Neural-network predictions (not simulated directly).

Q: What does ML-r²SCAN+SOC give for monoclinic Au3Sb2F18 in P2_1/c?
A: The r2SCAN gap with SOC is 1.26 eV.

Q: What does ML-r²SCAN+SOC give for monoclinic Rb2Ga7Se8Br6Cl49 in C2/c?
A: The r2SCAN gap with SOC is 2.58 eV.

Q: What does ML-r²SCAN+SOC give for tetragonal Rb2Yb2BiAs in P4mm?
A: The r2SCAN gap with SOC is 0.00 eV.

Q: What does ML-r²SCAN+SOC give for triclinic C10H9Br2N3Be in P-1?
A: The r2SCAN gap with SOC is 2.72 eV.

Task: estimate the ML-r²SCAN+SOC result for tetragonal Gd2Ti2O5Se2 in I4/mmm.
Answer: r2SCAN gap with SOC 0.65 eV

Q: What does ML-r²SCAN+SOC give for orthorhombic BaGaF5 in P2_12_12_1?
A: The r2SCAN gap with SOC is 7.15 eV.

Q: What does ML-r²SCAN+SOC give for triclinic C12H16Br2Li4O5 in P-1?
A: The r2SCAN gap with SOC is 4.33 eV.

Task: estimate the ML-r²SCAN+SOC result for tetragonal Ba4RaAu2O8 in I4/mmm.
Answer: r2SCAN gap with SOC 1.52 eV

Task: estimate the ML-r²SCAN+SOC result for tetragonal Cs2RbMg2H7 in I4/mmm.
Answer: r2SCAN gap with SOC 3.58 eV

Q: What does ML-r²SCAN+SOC give for monoclinic C4H16In2Sc2S7Sb2 in C2/c?
A: The r2SCAN gap with SOC is 2.75 eV.

Task: estimate the ML-r²SCAN+SOC result for tetragonal RbNa2Cd2F7 in I4/mmm.
Answer: r2SCAN gap with SOC 4.04 eV

Task: estimate the ML-r²SCAN+SOC result for trigonal Ba3Na8Mg6Cd2P10 in P321.
Answer: r2SCAN gap with SOC 1.48 eV

Q: What does ML-r²SCAN+SOC give for orthorhombic NaCaGaF6 in Fmm2?
A: The r2SCAN gap with SOC is 7.21 eV.

Task: estimate the ML-r²SCAN+SOC result for rhombohedral Hf3Zr2P2Se15 in R-3.
Answer: r2SCAN gap with SOC 1.14 eV

Q: What does ML-r²SCAN+SOC give for tetragonal ScAl2GaO6 in P4/mmm?
A: The r2SCAN gap with SOC is 3.29 eV.

Q: What does ML-r²SCAN+SOC give for tetragonal Tl2AsBr5 in I4mm?
A: The r2SCAN gap with SOC is 2.39 eV.